Machine-learning estimates, not calculations

formula; method; remark; work of separation per unit area [J m⁻²]
WSi2 (101) with a Ti2N (110) overlayer; ML-estimated r²SCAN+rVV10; -; 4.58
Bi2Se3 (0001) with a RbYS2 (0001) overlayer; ML-estimated r²SCAN+rVV10; -; 0.26
Ru (10-11) with a TiSi2 (010) [Cmcm] overlayer; ML-estimated r²SCAN+rVV10; -; 5.52
Ni3C (10-14) with a Ru5Si3 (110) overlayer; ML-estimated r²SCAN+rVV10; -; 4.35
ZrTe2 (0001) with a V3Si (100) overlayer; ML-estimated r²SCAN+rVV10; -; 1.66
SiC (110) [F-43m] with a MoB (001) overlayer; ML-estimated r²SCAN+rVV10; this method failed a lab check: work of separation; 3.35
Hf2S (10-10) with a V3Ge (111) overlayer; ML-estimated r²SCAN+rVV10; -; 3.25
SrCl2 (111) with a Cs (110) overlayer; ML-estimated r²SCAN+rVV10; this method failed a lab check: work of separation; 0.2
Hf (10-10) with a TiAl (110) overlayer; ML-estimated r²SCAN+rVV10; -; 3.35
YCuS2 (101) with a Ca2Si (001) overlayer; ML-estimated r²SCAN+rVV10; -; 1.24
Ni (111) with a Pd2Ge (10-10) overlayer; ML-estimated r²SCAN+rVV10; -; 3.46
Cs2S3 (010) with a Ru4Si3 (001) overlayer; ML-estimated r²SCAN+rVV10; this method failed a lab check: work of separation; 0.76